Machine-learning estimates, not calculations

estimated HSE06 run on rhombohedral LaAlO3 [R-3c], Si substituting for Al with the C-on-O substitution as its nearest neighbour (remark: shallow levels aren't counted) finished: E_C − ε(0/-1) = 2.07 eV